Values estimated by a neural network for known or invented materials

- Ag2Ga4Zn7Al3La (Cm, #8): ML-r2SCAN αs (opaque sample) 25.0 %
- SiIrAs4 (R3m): ML-r2SCAN+rVV10 αs (opaque sample) 56.0 %
- VTiYO (P4/nmm, #129): ML-r2SCAN αs (opaque sample) 50.0 %
- Cu2ZrAl (P4/mmm): ML-r2SCAN αs (opaque sample) 43.8 %
- Zn2MgIn9 (P4/mmm): ML-r2SCAN αs (opaque sample) 9.0 %
- DyGdEu3Si3 (P4/mbm, #127): ML-r2SCAN αs (opaque sample) 55.4 %
- SnRu2Mg (Fm-3m, #225): ML-r2SCAN αs (opaque sample) 39.1 %
- Sn2Mg5Y (Immm, #71): ML-r2SCAN αs (opaque sample) 38.3 %
- Li8Ga4SiSn3 (P2_1/m, #11): ML-r2SCAN αs (opaque sample) 42.2 %
- NMn (Cmcm, #63): ML-r2SCAN αs (opaque sample) 51.1 %
- Al3IrCa3 (C2/m, #12): ML-r2SCAN αs (opaque sample) 40.8 %
- Ca2Sr2Ba3 (C2/m, #12): ML-r2SCAN αs (opaque sample) 36.1 %
- Rh2Mn4Mg2P (Pca2_1, #29): ML-r2SCAN αs (opaque sample) 44.0 %
- Y2Ir3NiSb4 (P-31m): ML-r2SCAN αs (opaque sample) 47.8 %
- Zn4Sn3 (R3m): ML-r2SCAN αs (opaque sample) 15.8 %
- NbMnIrZn (F-43m): ML-r2SCAN αs (opaque sample) 45.3 %
- ScCoTa (I4mm, #107): ML-r2SCAN αs (opaque sample) 46.1 %
- NiCaSi3 (I4mm, #107): ML-r2SCAN αs (opaque sample) 41.4 %
- FeNbMn2 (I4/mmm): ML-r2SCAN αs (opaque sample) 40.2 %
- Sn3ZnLa2 (Pbcn, #60): ML-r2SCAN αs (opaque sample) 44.1 %
- ZnTiMg (P4/nmm, #129): ML-r2SCAN αs (opaque sample) 37.1 %
- AlNi8P2 (Pnma, #62): ML-r2SCAN αs (opaque sample) 40.0 %
- Zr4GaC3 (P63/mmc): ML-r2SCAN αs (opaque sample) 48.8 %
- Al3CuSr3 (C2/m, #12): ML-r2SCAN αs (opaque sample) 42.0 %